Estimates, from a fitted model

At ambient conditions the ML-estimated band gap energy of Ba2La3Nb7Cd6O30 is 3.8 eV.
At ambient conditions the ML-estimated band gap energy of Si0.93Bi0.07O2 is 6.4 eV.